Q: What does ML-DFT (r2SCAN) give for a (11-20) slab of Mo1 N2 Ta1 (P-6m2, hexagonal)?
A: The work function is 4.35 eV.

Task: estimate the ML model of a dielectric-dependent hybrid + SOC result for AgNbO3/KNbO3 on LaScO3(001) (remark: this method failed a lab check).
Answer: hole barrier from the first layer into the second 0.52 eV

Task: estimate the ML-DFT (r2SCAN) result for Cu1 Se1 Sn1 Te1 (Pmn2_1, orthorhombic).
Answer: plasma energy in r2SCAN 2.95 eV

Task: estimate the ML-r2SCAN+U result for In1 Mo3 O8 Zn2 (R-3, rhombohedral) (at a temperature of 300 K).
Answer: isotopically pure lattice thermal conductivity 19.8 W/(m K)

Q: What does ML-r2SCAN with HSE06's shift give for amorphous Ta52Bi31Ti12Ba5 oxide (remark: a learned potential made the glass; this method failed a lab check)?
A: The estimated Tauc gap is 4.10 eV.

Q: What does ML-r2SCAN+rVV10 with HSE06 band edges give for Fm-3m TiN(100) on R-3m AgAlO2(11-20) (remark: this method failed a lab check)?
A: The electron barrier is 0.49 eV.

Task: estimate the ML-r2SCAN+rVV10 with HSE06 band edges result for R-3m RbLuS2(0001) on P-3m1 BaMg2As2(10-11).
Answer: valence offset (film less substrate) 0.81 eV

Task: estimate the ML-DFT (r2SCAN) result for Ca24Sr7PbO32 (R3m).
Answer: energy of formation -3.06 eV per atom

Task: estimate the ML-r2SCAN with HSE06 band edges result for the Pt3Zn/AlSb(001) interface (remark: this method failed a lab check).
Answer: electron barrier 1.03 eV

Task: estimate the ML-DFT (r2SCAN) result for Na2SiN2 (Ibam).
Answer: mean lattice thermal conductivity with one isotope of each element at 300 K by the Boltzmann equation in r2SCAN 10.2 W/(m K)

Q: What does ML-DFT (r2SCAN) give for Fe4 Mg3 Ni11 V2 Y10 (Cm, monoclinic)?
A: The plasma frequency is 1.65 eV.

Q: What does ML-r2SCAN+rVV10 give for Hf1 Sb10 Y7 Zn1 (P-4m2, tetragonal)?
A: The bulk modulus is 71 GPa.

Q: What does ML-DFT (r2SCAN) give for La2RhIn8 (Imm2)?
A: The plasma frequency is 3.61 eV.

Q: What does ML-r2SCAN with HSE06 band edges give for Va_{O} in B8 Na10 O35 Si6 Zr3 (R3c, rhombohedral) (remark: further charges may be stable)?
A: The transition level above valence band (0/-1) is 5.87 eV.

Q: What does ML-HSE06 + SOC give for the GaAsP (P content 25%)/Al0.5Ga0.5As0.1875Sb0.8125 heterojunction, strained to GaSb (001) (remark: this method failed a lab check)?
A: The hole barrier from the first layer into the second is 0.01 eV.

Task: estimate the ML-r2SCAN+U result for B1 C5 Cl2 Mn1 O5 (Fdd2, orthorhombic).
Answer: bulk modulus 8.1 GPa

Q: What does ML-hybrid DFT (HSE06) give for Ag5 Se6 Sr2 Y1 (C2/m, monoclinic)?
A: The estimated band gap is 1.78 eV.

Q: What does ML-DFT (r2SCAN) give for As1 O5 V1 (C2/c, monoclinic)?
A: The mean linear thermal expansion at 300 K is 10.5 ppm/K.

Q: What does ML-r2SCAN+rVV10 give for B57N43 glass (mass density 2.795 g cm⁻³) (remark: a learned potential made the glass)?
A: The Young's modulus is 405 GPa.

Q: What does ML-DFT (r2SCAN) give for amorphous Ti42Al34Hf24 oxide (remark: a learned potential made the glass)?
A: The static dielectric constant is 18.5.

Q: What does ML-hybrid DFT (HSE06) give for Cu1 Ga4 Na3 O24 Si8 (C2, monoclinic)?
A: The estimated band gap is 3.37 eV.

Q: What does ML-r2SCAN+rVV10 give for BaAs (P-6m2)?
A: The hole mass is 0.81 m_e.

Q: What does ML-r2SCAN+rVV10 with HSE06 band edges give for monolayer SnSe on Zn(10-10) (remark: this method failed a lab check)?
A: The electron barrier is 0.74 eV.

Q: What does ML-hybrid DFT (HSE06) give for Ba1 Ir4 O12 Sr3 (P4/mmm, tetragonal)?
A: The estimated band gap is 0.00 eV.

Q: What does ML-r2SCAN+U give for a neutral O vacancy in ZnNi2As12O21 (P2/m) (O-rich)?
A: The defect formation energy is 2.93 eV.

Q: What does ML-r2SCAN+rVV10 give for Nb3SeIBr3Cl3 (P3m1)?
A: The mean electron mass is 3.1 electron masses.

Q: What does ML-hybrid DFT (HSE06) give for Ti_{Al} in Ag1 Al1 O2 (R-3m, rhombohedral) (remark: further charges may be stable)?
A: The transition level above valence band (+1/0) is 2.17 eV.

Q: What does ML-r2SCAN+D4 give for F16 Se1 Ti3 (Ima2, orthorhombic)?
A: The bulk modulus is 18.0 GPa.

Q: What does ML-DFT (r2SCAN) give for Ge1 H2 In2 O6 (C2/c, monoclinic)?
A: The estimated band gap is 2.77 eV.

Task: estimate the ML-r2SCAN+rVV10 with HSE06 band edges result for Tl(0001) on LiAlO2(100) (γ-LiAlO2 structure).
Answer: electron barrier 2.02 eV

Q: What does an ML model of a dielectric-dependent hybrid + SOC give for the KNbO3/SrGeO3 heterojunction, strained to SrGeO3 (001) (remark: this method failed a lab check)?
A: The electron barrier from the first layer into the second is -0.51 eV.

Task: estimate the ML-DFT (r2SCAN) result for Ba2 O7 Ta2 (C2/m, monoclinic) (remark: without LO-TO splitting).
Answer: top optical phonon 903 cm⁻¹